Properties predicted by machine learning for materials that may not exist.

Q: What does ML-DFT (r2SCAN) give for Y₃Li₂Ge₂S₉ (Imm2) (remark: without LO-TO splitting)?
A: The ω_max(Γ) is 418 cm^-1.

Task: estimate the ML-r2SCAN+U result for Ti₃TaLi₂F₁₇ (P2₁) (remark: without LO-TO splitting).
Answer: ω_max(Γ) 705 cm^-1

Task: estimate the ML-DFT (r2SCAN) result for SnCdCu₂Se₃S (Cm) (remark: without LO-TO splitting).
Answer: ω_max(Γ) 304 cm^-1

Q: What does ML-DFT (r2SCAN) give for CdZr₈Ca₃Te₄O₃₂ (R3m) (remark: without LO-TO splitting)?
A: The ω_max(Γ) is 822 cm^-1.

Task: estimate the ML-r2SCAN+rVV10 result for RhSbSe4 (C2/m) (remark: without LO-TO splitting).
Answer: ω_max(Γ) 257 cm^-1

Task: estimate the ML-hybrid DFT (HSE06) result for NiCoBaSe₂O₁₀ (I2₁2₁2₁) (remark: without LO-TO splitting).
Answer: ω_max(Γ) 900 cm^-1

Q: What does ML-DFT (r2SCAN) give for MgSrSi₄As₄P₄ (R3̄m) (remark: without LO-TO splitting)?
A: The ω_max(Γ) is 496 cm^-1.

Task: estimate the ML-DFT (r2SCAN) result for K2SnF6 (P-3m1) (remark: without LO-TO splitting).
Answer: ω_max(Γ) 575 cm^-1

Task: estimate the ML-DFT (r2SCAN) result for EuMg2 (P63/mmc) (remark: without LO-TO splitting).
Answer: ω_max(Γ) 262 cm^-1

Q: What does ML-r2SCAN+U+rVV10 give for MnNaRb₃Cl₆ (R3̄c) (remark: without LO-TO splitting)?
A: The ω_max(Γ) is 247 cm^-1.

Q: What does ML-DFT (r2SCAN) give for Ba3Ra2NbAl7O18 (C2/c) (remark: without LO-TO splitting)?
A: The ω_max(Γ) is 934 cm^-1.

Q: What does ML-DFT (r2SCAN) give for ZnK₂Ge₂O₆ (C222₁) (remark: without LO-TO splitting)?
A: The ω_max(Γ) is 859 cm^-1.

Task: estimate the ML-r2SCAN+rVV10 result for Hg₂KO₂Cl (P6₂22) (remark: without LO-TO splitting).
Answer: ω_max(Γ) 619 cm^-1

Q: What does ML-DFT (r2SCAN) give for Ba6Lu2Ga4O15 (Cc) (remark: without LO-TO splitting)?
A: The ω_max(Γ) is 756 cm^-1.

Q: What does ML-r2SCANh give for Nd₂SrO₄ (Pnma) (remark: without LO-TO splitting)?
A: The ω_max(Γ) is 597 cm^-1.

Task: estimate the ML-DFT (r2SCAN) result for WBi₄LaRaKO₁₂ (P1̄) (remark: without LO-TO splitting).
Answer: ω_max(Γ) 777 cm^-1